Machine-learning estimates, not calculations

* cubic YPd3(100)/cubic KCl(100) interface: ML-r2SCAN+rVV10 (remark: this method failed a lab check: work of separation) separation work 0.5 J/m2
* TiSi2(010) [Cmcm]/fcc Al(100) interface: ML-r2SCAN+rVV10 separation work 2.7 J/m2